Surrogate-model predictions

beta-Ga2O3, (Ga_i + Mo_Ga) complex
functional: ML-HSE
remark: shallow levels aren't counted
transition level below conduction band (+1/-1): 0.03 eV

zinc-blende Si0.5Ge0.5, (N_i + Se_Si) complex, an ordered alloy
functional: ML-predicted HSE
binding energy (positive if they attract) (Fermi level at the conduction band's bottom): 0.51 eV